Estimated by a model fitted to DFT

[ML-estimated r2SCAN] ZnSe, Sb interstitial in charge state +1, zinc-blende: migration enthalpy = 0.62 eV
[estimated HSE06] Al2O3 (space group R-3c), W atom at an interstitial site in charge state +3, corundum: diffusion barrier = 3.62 eV